| crystal | symmetry | functional | hole effective mass [mₑ] |
|---|---|---|---|
| rhombohedral Zn₅Co₁₉O₃₂ | No. 160 | ML-r2SCAN+U | 11.4 |
| trigonal Sr₈Pt₇GeTe₈O₄₈ | No. 149 | ML-DFT-r2SCAN | 10.0 |
| triclinic PbMgMnCl₆ | No. 2 | ML-r2SCAN+U+rVV10 | 2.69 |
| monoclinic SrCa₃V₄O₁₂ | No. 6 | ML-r2SCAN+U | 4.5 |
| K3Rb4NaV4Cu4Te16 | P21/c | ML-r2SCAN+rVV10 | 2.21 |
| Sr2Nb2SiPNO10 | Pm | ML-r2SCAN+rVV10 | 4.4 |
| triclinic GaAsOS₃ | No. 1 | ML-DFT-r2SCAN | 1.64 |
| monoclinic Ca₁₂H₂₀Cl₂O | No. 15 | ML-r2SCAN+rVV10 | 3.04 |
| triclinic CaLaMn₃CrMoO₁₂ | No. 1 | ML-r2SCAN+U | 2.05 |
| triclinic Rb₄MnAg₃Ru₂I₁₀F₉ | No. 1 | ML-r2SCAN+rVV10 | 1.94 |
| Cr2CoNiSn2O9 | Cmcm | ML-r2SCAN+U | 6.6 |
| Rb(H2SO3)(HSO3) | P212121 | ML-DFT-r2SCAN | 14.2 |
| orthorhombic BiFeWO₆ | No. 33 | ML-r2SCAN+U | 2.44 |
| triclinic C₁₃H₁₈ClNO₂S | No. 2 | ML-r2SCAN+rVV10 | 12.7 |
| orthorhombic Zn₁₅PdTe₁₅ | No. 31 | ML-DFT-r2SCAN | 0.70 |
| triclinic CsKRbCrI₃Br₃ | No. 2 | ML-r2SCAN+U+rVV10 | 2.65 |